{"compound": "ordered CaBFeZr0.5Ti0.5O6", "space_group": "Pc", "method": "ML-r2SCAN", "remark": "without LO-TO splitting", "highest Γ-point phonon frequency [1/cm]": 1124}
{"compound": "Pt3Sr2O8", "space_group": "R-3m", "method": "ML-r2SCAN", "remark": "without LO-TO splitting", "highest Γ-point phonon frequency [1/cm]": 613}
{"compound": "Rb2MoS4 (rubidium tetrathiomolybdate)", "space_group": "Pnma", "method": "ML-r2SCAN+rVV10", "remark": "without LO-TO splitting", "highest Γ-point phonon frequency [1/cm]": 510}
{"compound": "K3AlO3", "space_group": "C2/m", "method": "ML-r2SCAN", "remark": "without LO-TO splitting", "highest Γ-point phonon frequency [1/cm]": 774}
{"compound": "FeB2 (iron diboride)", "space_group": "Cmcm", "method": "ML-r2SCAN", "remark": "without LO-TO splitting", "highest Γ-point phonon frequency [1/cm]": 919}
{"compound": "Mn2Ca3CdO8", "space_group": "P4mm", "method": "ML-r2SCAN+U", "remark": "without LO-TO splitting", "highest Γ-point phonon frequency [1/cm]": 726}
{"compound": "TlSbBrF3", "space_group": "P-1", "method": "ML-r2SCAN", "remark": "without LO-TO splitting", "highest Γ-point phonon frequency [1/cm]": 510}
{"compound": "TiSrSiO5", "space_group": "C2/c", "method": "ML-r2SCAN", "remark": "without LO-TO splitting", "highest Γ-point phonon frequency [1/cm]": 984}
{"compound": "La4YS7", "space_group": "Cm", "method": "ML-r2SCAN+rVV10", "remark": "without LO-TO splitting", "highest Γ-point phonon frequency [1/cm]": 303}
{"compound": "Ir2LaSi", "space_group": "I41/amd", "method": "ML-r2SCAN", "remark": "without LO-TO splitting", "highest Γ-point phonon frequency [1/cm]": 462}
{"compound": "In2Sc2Rb2O7", "space_group": "P-31m", "method": "ML-r2SCAN", "remark": "without LO-TO splitting", "highest Γ-point phonon frequency [1/cm]": 647}
{"compound": "Si9B3Ir16", "space_group": "Fmm2", "method": "ML-r2SCAN", "remark": "without LO-TO splitting", "highest Γ-point phonon frequency [1/cm]": 626}
{"compound": "Cu11PoW3O19", "space_group": "Fdd2", "method": "ML-r2SCAN+U", "remark": "without LO-TO splitting", "highest Γ-point phonon frequency [1/cm]": 875}
{"compound": "SnBi3K3S8", "space_group": "R-3m", "method": "ML-r2SCAN+rVV10", "remark": "without LO-TO splitting", "highest Γ-point phonon frequency [1/cm]": 284}
{"compound": "NiGa2F8", "space_group": "R-3m", "method": "ML-r2SCAN+U+rVV10", "remark": "without LO-TO splitting", "highest Γ-point phonon frequency [1/cm]": 661}
{"compound": "VNiMgF6", "space_group": "P-31c", "method": "ML-r2SCAN+U", "remark": "without LO-TO splitting", "highest Γ-point phonon frequency [1/cm]": 535}
{"compound": "NiGa2S4", "space_group": "P-3m1", "method": "ML-r2SCAN+rVV10", "remark": "without LO-TO splitting", "highest Γ-point phonon frequency [1/cm]": 449}
{"compound": "BeThSbN", "space_group": "P4/nmm", "method": "ML-r2SCAN", "remark": "without LO-TO splitting", "highest Γ-point phonon frequency [1/cm]": 649}
{"compound": "Ba2SrAl2N4", "space_group": "C2/c", "method": "ML-r2SCAN", "remark": "without LO-TO splitting", "highest Γ-point phonon frequency [1/cm]": 705}
{"compound": "Ca2GeO4", "space_group": "I4/mmm", "method": "ML-r2SCAN", "remark": "without LO-TO splitting", "highest Γ-point phonon frequency [1/cm]": 732}
{"compound": "Sc2V4Si5", "space_group": "Ibam", "method": "ML-r2SCAN", "remark": "without LO-TO splitting", "highest Γ-point phonon frequency [1/cm]": 488}
{"compound": "Sr3LaPt2N4F5", "space_group": "Cm", "method": "ML-r2SCAN", "remark": "without LO-TO splitting", "highest Γ-point phonon frequency [1/cm]": 833}
{"compound": "Cs8H5F3", "space_group": "R-3m", "method": "ML-r2SCAN+rVV10", "remark": "without LO-TO splitting", "highest Γ-point phonon frequency [1/cm]": 672}
{"compound": "Na2MoO4 (sodium molybdate)", "space_group": "Fd-3m", "method": "ML-r2SCAN", "remark": "without LO-TO splitting", "highest Γ-point phonon frequency [1/cm]": 919}